ML-r²SCAN predicts that Ta9Ru5 in Cmmm has a predicted band-gap energy of 0.00 eV.

ML-r²SCAN+U gives hexagonal Cr2F15LiRe2 in P6322, no. 182 an electron effective mass m* of 20.2 m₀.

ML-r²SCAN+rVV10 gives monoclinic Cl5PbTl3(113) surface in C2/m, no. 12 a γ_surf of 0.26 J m-2.

ML-HSE06 gives Nd on Na's site in NaAs4O6Br in Pnma (remark: further charges may be stable; 4f levels left out) a (+/0) donor level above the valence band of 2.96 eV.

ML-DD-RSH-CAM predicts that an In-for-Y substitution (In_Y) in monoclinic YDS in C2/m, no. 12 (remark: further charges may be stable) has a (0/−) acceptor level above the valence band of 6.81 eV.

ML-r²SCAN predicts that tetragonal Au5TeTi in P4/mmm, no. 123 has a shear modulus of elasticity of 22.1 GPa.

ML-r²SCAN predicts that orthorhombic Au2Ni7Pt11 in Cmmm, no. 65 has a plasma energy ħω_p of 5.03 eV.

ML-r²SCAN+rVV10 predicts that Ta2GaC(0001) [P63/mmc] covered by Sm(0001) [P63/mmc] (remark: this method failed a lab check) has an ideal work of separation of 3.40 J m-2.

ML-r²SCAN with HSE06 band edges gives a W-for-Ta substitution (W_Ta) in monoclinic gallium orthotantalate in P2/c, no. 13 (remark: further charges may be stable) a (+/0) donor level above the valence band of 3.86 eV.

ML-r²SCAN gives Sn and In on each other's sites in CuInSnS4 in I-4 (charge: 0) an energy cost of swapping two nearby atoms of 0.73 eV.

ML-r²SCAN predicts that monoclinic Al2MgN4Sn in P21, no. 4 (temperature: 300) has an isotopically pure average lattice thermal conductivity at 300 K (r2SCAN, BTE) of 59 W/mK.

ML-HSE06 gives rhombohedral AgMg3Ni3RhW9 in R3m, no. 160 a predicted band-gap energy of 0.00 eV.

ML-r²SCAN gives amorphous Sr64Si19Y17 oxide (remark: a learned potential made the glass) a predicted band gap including tail states of 3.54 eV.

ML-r²SCAN+rVV10 predicts that bilayer MnI2 (remark: this method failed a lab check) has a W_sep of 0.198 J m-2.

ML-r²SCAN predicts that Mo3Al/a-HfO2 (remark: a learned potential made the glass; this method failed a lab check) has a Φm,eff of 3.76 eV.

ML-r²SCAN with hybrid band edges gives a-Sr0.6Zr0.4O1.6/MoS2 monolayer (remark: a learned potential made the glass; this method failed a lab check) an electron injection barrier of 3.51 eV.

ML-r²SCAN+rVV10 gives BaO2(001) [I4/mmm] covered by K(100) [Im-3m] (remark: this method failed a lab check) an ideal work of separation of 0.91 J m-2.

ML-r²SCAN with HSE06 band edges gives Pd on Sb's site in MgTa2Ir3Sb3 in Cc (in the growth that favours it most) (remark: further charges may be stable) a defect formation energy at mid-gap of 3.44 eV.

ML-r²SCAN+rVV10 predicts that Rh(111) [Fm-3m] covered by Hf(0001) [P63/mmc], lattice match 3 (remark: this method failed a lab check) has an ideal work of separation of 6.03 J m-2.

ML-r²SCAN+rVV10 with HSE06 band edges predicts that SnSe2 monolayer contacted by Co(0001) (remark: this method failed a lab check) has an n-SBH of 0.12 eV.

ML-r²SCAN predicts that Nb5B4 in P63/mcm has a plasma energy ħω_p of 3.58 eV.

ML-r²SCAN predicts that the (10-11) surface of Hf3Zr22Al6N33 in P321 has an electron work function of 3.28 eV.

ML-r²SCAN gives RhPtB in C2/m a predicted band-gap energy of 0.00 eV.

ML-r²SCAN gives Y6Mg23Rh in Fm-3m a predicted band-gap energy of 0.00 eV.

ML-HSE06 + spin-orbit coupling predicts that the In0.5625Al0.4375As0.8125Sb0.1875/AlAs1−xSbx (x = 0.0625) heterojunction, pseudomorphic on AlAs0.375Sb0.625(001) (remark: this method failed a lab check) has a valence band offset of the first layer with respect to the second layer of 0.22 eV.

ML-r²SCAN with HSE06's shift predicts that germanium-arsenic-selenium-sulfur glass (12 at.% Ge, 19 at.% As, 65 at.% Se and 4 at.% S) (remark: a learned potential made the glass; this method failed a lab check) has a predicted Tauc gap of 1.73 eV.

ML-r²SCAN+rVV10 gives Si-Y-Zr-O glass (cation ratio Si:Y:Zr = 58:29:13) (remark: a learned potential made the glass) a ρ of 3.62 g/cm³.

ML-r²SCAN+rVV10 predicts that monolayer BiOBr on Os(0001) has an unrelaxed separation energy per unit area of 0.50 J m-2.

ML-r²SCAN+rVV10 gives LaSF(001) [P4/nmm] covered by MnIr(110) [P4/mmm] (remark: this method failed a lab check) an ideal work of separation of 1.97 J m-2.

ML-r²SCAN+rVV10 with HSE06 band edges gives Au(111) in contact with NaF(110) (rock salt type) an n-SBH of 4.63 eV.

ML-r²SCAN with HSE06's shift gives amorphous Si39Al39Te22 (remark: a learned potential made the glass; this method failed a lab check) a predicted Tauc gap of 1.30 eV.

ML-HSE06 + spin-orbit coupling gives the CdS0.0625Se0.3125Te0.625/ZnTe heterojunction, pseudomorphic on CdTe(001) (remark: this method failed a lab check) a conduction band offset of the second layer with respect to the first layer of 0.73 eV.